# Estimates from a network trained on simulations for possibly hypothetical materials

When Y2BiGe (P21/m) is calculated with ML-r²SCAN, the bulk modulus B is 70 GPa.
When InMo3N5 (Cmcm) is calculated with ML-r²SCAN, the bulk modulus B is 204 GPa.
We ran ML-r²SCAN on Ag10BaGa10Y6Zn3 (Pmm2) and found that its bulk modulus B is 79 GPa.
We ran ML-r²SCAN on CoMn2Rh (Pm-3m) and found that its bulk modulus B is 168 GPa.
We ran ML-r2SCAN+rVV10 on Ag6SnBi3Sb3Te15 (R3m) and found that its bulk modulus B is 43.4 GPa.
When Mo4NbTa5 (P4/mmm) is calculated with ML-r²SCAN, the bulk modulus B is 228 GPa.
When MgZrTe2ClBr (P3m1) is calculated with ML-r2SCAN+D4, the bulk modulus B is 21.3 GPa.
We ran ML-r²SCAN on Mg6ScVIn14Rh5 (R-3m) and found that its bulk modulus B is 81 GPa.
When N4PtTh6 (C2/m) is calculated with ML-r2SCAN+rVV10, the bulk modulus B is 133 GPa.
We ran ML-r²SCAN on S4Sc3Y (Pm-3m) and found that its bulk modulus B is 107 GPa.
We ran ML-r2SCAN+rVV10 on O8Pb6Si (F-43m) and found that its bulk modulus B is 36.5 GPa.
When Ca3La2N4 (C2/m) is calculated with ML-r²SCAN, the bulk modulus B is 70 GPa.
When Sb2Te3 (R-3m) is calculated with ML-DFT-LDA, the bulk modulus B is 40.0 GPa.
When La4Zn2O (I4/mmm) is calculated with ML-r2SCAN+rVV10, the bulk modulus B is 58 GPa.
We ran ML-r2SCAN+rVV10 on Be2MgSeTe2 (Cmc2_1) and found that its bulk modulus B is 57 GPa.
We ran ML-r2SCAN+rVV10 on B2O3 (boron trioxide) (Pa-3) and found that its bulk modulus B is 13.4 GPa.